Estimates, from a fitted model

# ML-estimated thermal conductivity [W/(m K)]; ML-estimated volume per atom [Å^3]; ML-estimated Debye temperature [K]
BiSe₃Tm, 0.8, 27.2, 188
F4̄3m GeTi, 9, 16.48, 462
Sn₀.₇Pb₀.₃Br₂, 0.46, 31.3, 122
Ce₂Cr₆Mg₃O₁₅, 4.5, 10.59, 575
Fe₂O₅Si, 7.5, 10.78, 602
I4̄2d Cu₀.₈₈Na₀.₁In₀.₉₂Cr₀.₀₈Te₂, 1.8, 29.6, 181
CsSb2I7, 0.33, 43.7, 101
Im3̄m Mn₃Sb₇, 7.1, 22.8, 250
F₉Ni₂Sb, 2.7, 12.71, 362
AsNbNi, 5.0, 14.12, 366
As₁₀Rb₃Sc₆Sr₆, 2.5, 28.6, 230
PbBr₃.₈₅F₀.₁₅, 0.37, 35.2, 105
BaMgS₂, 1.8, 25.4, 297
Cd0.98Zn0.02Te, 3.7, 33.1, 161
MoS0.39Se1.61, 25, 19.67, 262
GdNaO₈W₂, 2.9, 12.81, 326
I4̄2m P₄PtSi₃, 10, 17.52, 481
Fm3̄m Se₁.₉S₀.₁Sn, 3.2, 25.7, 184
BrF, 1.3, 21.9, 144
P-1 La2Te2W2O13, 1.5, 14.37, 289
AlHO₆Sn₂, 8.0, 10.27, 561
BrH₂O₂Y, 1.9, 13.01, 344
LiNaS, 4.2, 17.88, 445
Eu₄Ge₂Mg₆Si₃, 2.0, 23.7, 317
Zr1.12Ir0.931Ru0.049Sb0.9, 6.2, 20.2, 283
F₇NaY₂, 3.1, 12.84, 424
B₂O₄Sn, 5.2, 10.59, 502
Cu₃NbS₃.₁₄Se₀.₈₆, 3.0, 20.7, 284
B₃GdO₁₀Zn₄, 2.7, 11.14, 443
Al₂BaS₆Sn, 0.9, 24.2, 262
Ga₅S₈Tl, 1.1, 22.7, 263
AgO₂Y, 6.7, 16.37, 304